Estimates from a network trained on simulations (not simulated directly)

We ran ML-HSE06 hybrid DFT on K3RbH12Se8O32 [P2_1] and found that its predicted electronic band gap is 5.4 eV.

We ran ML-HSE06 hybrid DFT on AgNiPO4 [Cc] and found that its predicted electronic band gap is 3.7 eV.

When BaCaZrSnO6 [F-43m] is calculated with ML-HSE06 hybrid DFT, the predicted electronic band gap is 5.7 eV.

We ran ML-DD-r2SCANH on Gd2Si2O7 (gadolinium pyrosilicate) [C2/m] and found that its predicted electronic band gap is 8.1 eV.

We ran ML-HSE06 hybrid DFT on Co2AgRuO6F2 [C2/m] and found that its predicted electronic band gap is 0.3 eV.

We ran ML-HSE06 hybrid DFT on Cd3Ti2O7 [Cmcm] and found that its predicted electronic band gap is 3.4 eV.

When Rh4Si3Sb2Te3 [R3] is calculated with ML-HSE06 hybrid DFT, the predicted electronic band gap is 0.3 eV.

We ran ML-HSEsol on Ba5O2(AsO4)2 [P2_1] and found that its predicted electronic band gap is 3.9 eV.

When AcYO3 [Pnma] is calculated with ML-PBE0, the predicted electronic band gap is 6.8 eV.

When TlFeO(CO3) [Cm] is calculated with ML-HSE06 hybrid DFT, the predicted electronic band gap is 3.0 eV.

When Sc2Sn3Te6 [P1] is calculated with ML-HSE06 hybrid DFT, the predicted electronic band gap is 0.6 eV.

We ran ML-HSE06 hybrid DFT on Ge9H13Ag5O6 [P-1] and found that its predicted electronic band gap is 2.1 eV.